ML-r2SCAN+rVV10 gives cubic NaCl(110)/tetragonal Ba₃SiO₅(001) (remark: this method failed a lab check) a work of separation per unit area of 0.75 J m⁻².
ML-r2SCAN+rVV10 gives monoclinic TiS₃(001)/hexagonal AlN(101̄0) (remark: this method failed a lab check) a work of separation per unit area of 0.56 J m⁻².
ML-r2SCAN+rVV10 gives delafossite PtCoO₂(011̄2)/orthorhombic Pd₃S(001) (remark: this method failed a lab check) a work of separation per unit area of 1.97 J m⁻².
ML-r2SCAN+rVV10 gives Pnma ZrPtGe(001) on R3m ZrCl2(0001) (remark: this method failed a lab check) a work of separation per unit area of 0.45 J m⁻².
ML-r2SCAN+rVV10 gives I41md NbP(103) on P-62m Pd2Ge(11-21) (remark: this method failed a lab check) a work of separation per unit area of 2.45 J m⁻².
ML-r2SCAN+rVV10 predicts that F-43m BAs(110) on P63mc BeO(10-10) (remark: this method failed a lab check) has a work of separation per unit area of 0.43 J m⁻².
ML-r2SCAN+rVV10 predicts that Pm-3n Cr3Si(100) on Fd-3m ZnGa2O4(100) (remark: this method failed a lab check) has a work of separation per unit area of 3.34 J m⁻².
ML-r2SCAN+rVV10 gives tetragonal Hf₂Ge(101)/trigonal La₂O₃(011̄1) (remark: this method failed a lab check) a work of separation per unit area of 1.63 J m⁻².
ML-r2SCAN+rVV10 gives MAX-phase Ti₂AlN(0001)/cubic GaP(111)A, coincidence cell 2 (remark: this method failed a lab check) a work of separation per unit area of 3.50 J m⁻².
ML-r2SCAN+rVV10 gives monoclinic Ta₂O₅(111)/rhombohedral Ge₄As₂Te₇(0001) (remark: this method failed a lab check) a work of separation per unit area of 0.33 J m⁻².
ML-r2SCAN+rVV10 predicts that cubic LaNi₂(100)/hexagonal Ru(101̄0) (remark: this method failed a lab check) has a work of separation per unit area of 3.96 J m⁻².
ML-r2SCAN+rVV10 gives rhombohedral Bi(0001)/tetragonal CaHI(001), coincidence cell 2 (remark: this method failed a lab check) a work of separation per unit area of 0.20 J m⁻².
ML-r2SCAN+rVV10 gives Pm-3m Mg3NF3(100) on P-3m1 BaMg2Bi2(0001) (remark: this method failed a lab check) a work of separation per unit area of 0.84 J m⁻².
ML-r2SCAN+rVV10 predicts that L12 Ni₃Si(111)/cubic SrTiO₃(110) (remark: this method failed a lab check) has a work of separation per unit area of 1.34 J m⁻².
ML-r2SCAN+rVV10 predicts that F-43m AlAs(100) on I-42d AgInS2(110) (remark: this method failed a lab check) has a work of separation per unit area of 1.39 J m⁻².
ML-r2SCAN+rVV10 predicts that Cmc21 BaMgF4(010) on I4/mmm Bi2O2Se(103), fit 2 (remark: this method failed a lab check) has a work of separation per unit area of 0.48 J m⁻².